Calculated results with some random noise added

When a vacancy of Al next to interstitial H in θ-Al2O3 is calculated with approximate HSE06, the ε(-1/-2) above the valence band maximum is 2.47 eV. We ran approximate HSE06 on Ta replacing a Hf atom in ferroelectric orthorhombic HfO2 (remark: some electrons of Ta_Hf(-3) may be the host's own; some electrons of Ta_Hf(-4) may be the host's own) and found that its (-3/-4) level measured from the valence band maximum is 5.68 eV.